Within ML-r2SCAN+rVV10 shifted to the HSE06 gap, CsCuBr$_{6}$ in P2 is found to have an onset of direct absorption at 1 per μm of 1.5 eV. Within ML-r2SCAN+U shifted to the HSE06 gap, CdVGe4O11 in Pna21 is found to have an onset of direct absorption at 1 per μm of 4.1 eV. Within ML-r2SCAN shifted to the HSE06 gap, Rb$_{4}$Ca$_{2}$Po$_{12}$Os$_{2}$O$_{33}$ in P2$_{1}$/c is found to have an onset of direct absorption at 1 per μm of 2.5 eV. YCrTeO6 in P-31c was studied in ML-r2SCAN+U shifted to the HSE06 gap, where its onset of direct absorption at 1 per μm equals 4.8 eV. NaRb5Br6 in C2/m was studied in ML-r2SCAN+rVV10 shifted to the HSE06 gap, where its onset of direct absorption at 1 per μm equals 5.4 eV. AgOF$_{6}$ in P$\bar{1}$ was studied in ML-r2SCAN shifted to the HSE06 gap, where its onset of direct absorption at 1 per μm equals 2.1 eV. Sr$_{2}$Ca$_{2}$As$_{2}$S in I4/mmm was studied in ML-r2SCAN+rVV10 shifted to the HSE06 gap, where its onset of direct absorption at 1 per μm equals 1.8 eV. MnVF4 in Cmmm was studied in ML-r2SCAN+U shifted to the HSE06 gap, where its onset of direct absorption at 1 per μm equals 4.5 eV. Within ML-r2SCAN shifted to the HSE06 gap, BaC$_{2}$ in I4/mmm is found to have an onset of direct absorption at 1 per μm of 3.8 eV. GaMoO$_{3}$ in R$\bar{3}$ was studied in ML-r2SCAN+U shifted to the HSE06 gap, where its onset of direct absorption at 1 per μm equals 3.2 eV. Within ML-r2SCAN+rVV10 shifted to the HSE06 gap, Pt2SnS6 in C2/m is found to have an onset of direct absorption at 1 per μm of 2.3 eV. Within ML-r2SCAN+rVV10 shifted to the HSE06 gap, Bi$_{2}$Te$_{2}$S in R$\bar{3}$m is found to have an onset of direct absorption at 1 per μm of 1.1 eV. Within ML-r2SCAN+rVV10 shifted to the HSE06 gap, Pb6SmO7Cl in I41/a is found to have an onset of direct absorption at 1 per μm of 3.3 eV. Within ML-r2SCAN+U shifted to the HSE06 gap, Sr2Ni6O13 in C2/m is found to have an onset of direct absorption at 1 per μm of 2.3 eV. Within ML-r2SCAN shifted to the HSE06 gap, Sr2NbO3N in Immm is found to have an onset of direct absorption at 1 per μm of 1.5 eV. Within ML-r2SCAN shifted to the HSE06 gap, K3BiW3O12 in Pca21 is found to have an onset of direct absorption at 1 per μm of 4.5 eV. CsAg$_{3}$Se$_{2}$ in C2/m was studied in ML-r2SCAN shifted to the HSE06 gap, where its onset of direct absorption at 1 per μm equals 1.1 eV. Within ML-r2SCAN+rVV10 shifted to the HSE06 gap, GaIBr in C2/m is found to have an onset of direct absorption at 1 per μm of 3.1 eV. MnNH·NH3 in P2_1/c was studied in ML-r2SCAN+U+rVV10 shifted to the HSE06 gap, where its onset of direct absorption at 1 per μm equals 3.5 eV. N$_{8}$H$_{12}$Cl$_{4}$ in P2$_{1}$/c was studied in ML-r2SCAN+rVV10 shifted to the HSE06 gap, where its onset of direct absorption at 1 per μm equals 6.2 eV. LiPuAgBiO$_{8}$ in P6$_{3}$ was studied in ML-r2SCAN shifted to the HSE06 gap, where its onset of direct absorption at 1 per μm equals 2.0 eV. Within ML-r2SCAN shifted to the HSE06 gap, CsZn2SnP3 in Ama2, #40 is found to have an onset of direct absorption at 1 per μm of 1.5 eV. Within ML-r2SCAN shifted to the HSE06 gap, TlAuUS$_{3}$ in Cmcm is found to have an onset of direct absorption at 1 per μm of 2.2 eV. Ba$_{2}$Bi$_{2}$O$_{2}$Se$_{3}$ in C2/m was studied in ML-r2SCAN+rVV10 shifted to the HSE06 gap, where its onset of direct absorption at 1 per μm equals 2.1 eV. Within ML-r2SCAN+rVV10 shifted to the HSE06 gap, ScTeI in Pmmn is found to have an onset of direct absorption at 1 per μm of 1.8 eV. ordered Mg$_{1.5}$Zn$_{1.5}$Ta$_{0.5}$Nb$_{0.5}$O$_{4}$ in Imm2 was studied in ML-r2SCAN+U shifted to the HSE06 gap, where its onset of direct absorption at 1 per μm equals 1.7 eV. Within ML-r2SCAN shifted to the HSE06 gap, CsScHf3O8 in P213 is found to have an onset of direct absorption at 1 per μm of 6.1 eV. CsNa$_{2}$AsO$_{4}$ in Pmmn was studied in ML-r2SCAN+rVV10 shifted to the HSE06 gap, where its onset of direct absorption at 1 per μm equals 6.2 eV. Mg$_{3}$Al$_{8}$NiC$_{8}$ in P$\bar{3}$m1 was studied in ML-r2SCAN shifted to the HSE06 gap, where its onset of direct absorption at 1 per μm equals 2.2 eV. NH$_{4}$SrCl$_{3}$ in Pnma was studied in ML-r2SCAN+rVV10 shifted to the HSE06 gap, where its onset of direct absorption at 1 per μm equals 6.7 eV. Na$_{2}$Mn$_{2}$NpTe$_{4}$ in P$\bar{1}$ was studied in ML-r2SCAN+rVV10 shifted to the HSE06 gap, where its onset of direct absorption at 1 per μm equals 2.0 eV. Within ML-r2SCAN+U shifted to the HSE06 gap, Ba2Ni(SeH)6 in P21/c is found to have an onset of direct absorption at 1 per μm of 2.5 eV.